ML estimates (not first-principles results)

* 3C-Ag, dilute W impurity: ML-r²SCAN heat of solution with respect to the pure elemental solute 3.40 eV
* CdGa2O4 (#62): ML-G0W0 with spin-orbit coupling predicted bandgap 3.65 eV
* La4O8Pt(111) slab (#12): ML-r2SCAN+U+rVV10 ionization potential (IP) 4.57 eV
* amorphous Cu51Y25Bi24 oxide: ML-r²SCAN (remark: a learned potential made the glass) static relative permittivity 18.3
* Zn in Ru at 600 K: ML-r²SCAN Gibbs free energy of grain boundary segregation -0.47 eV
* CsLi4Sn4Te10 (#1): ML-r2SCAN+rVV10 (remark: without LO-TO splitting) highest phonon wavenumber at q = 0 (without LO–TO splitting) 313 1/cm
* P63/mmc Re(0001) on P21/m In6S7(001): ML-r2SCAN+rVV10 (remark: this method failed a lab check) work of separation 2.10 J m-2
* Ag4Si52Se44 glass (at.%): ML-r2SCAN+rVV10 (remark: a learned potential made the glass) ΔE_form -0.12 eV per atom
* In2O3–Ga2O3–SnO2 glass (56.6 mol% In2O3, 20.4 mol% Ga2O3, 23 mol% SnO2): ML-r2SCAN+rVV10 (remark: a learned potential made the glass) E 113 GPa
* BLi9Se6 (#1): ML-r²SCAN m_e* 1.16 m_0
* Am4La6O35Os10 (#194): ML-GGA-PBEsol modulus of rigidity 73 GPa
* film of Y2Ti2O7 (110) on ZrSe3 (001): ML-r2SCAN+rVV10 (remark: this method failed a lab check) work of separation 0.34 J m-2